These calculated values have been blurred a little, so none is exact

At the approximate HSE06 level, a vacancy–O defect pair (V_Se–O_Se) in 2H-WSe2 in P6_3/mmc shows a (0/-) level relative to the valence band maximum of 1.77 eV. According to approximate HSE06, P on Si's site next to Zn on Si's site in diamond cubic Si in Fd-3m has a (0/-) level relative to the valence band maximum of -0.11 eV. At the approximate HSE06 level, a La dopant on a Ca site in CaF2 in Fm-3m shows a (+/0) level relative to the valence band maximum of 8.7 eV. According to approximate HSE06, a N–Mg defect pair (N_O–Mg_Zn) in B4 ZnO (remark: the host may rearrange around Mg_Zn–N_O(+3)) has a (3+/0) level relative to the valence band maximum of 0.17 eV. According to approximate HSE06, Al on Hf's site next to Ti on Hf's site in HfZrO4 in Pc (an ordered alloy) (remark: Al_Hf–Ti_Hf can rearrange into a lower defect) has a (2-/3-) level relative to the valence band maximum of 5.13 eV. According to approximate HSE06, N on O's site next to a vacancy of La in hexagonal La2O3 in P-3m1 has a (2+/+) level relative to the valence band maximum of 2.76 eV. According to approximate HSE06, a N–C defect pair (N_i–C_Ga) in hexagonal GaN has a (+/0) level relative to the valence band maximum of 1 eV. At the approximate HSE06 level, a Si–Ge defect pair (Si_Zr–Ge_Zr) in monoclinic ZrO2 shows a (0/2-) level relative to the valence band maximum of 3.58 eV. According to approximate HSE06, N on the B site in hexagonal BN (remark: the host may rearrange around N_B(-1)) has a (0/-) level relative to the valence band maximum of 5.34 eV. According to approximate HSE06, Al on Hf's site next to Ti on Hf's site in HfO2 in Pca21 has a (-/2-) level relative to the valence band maximum of 3.64 eV.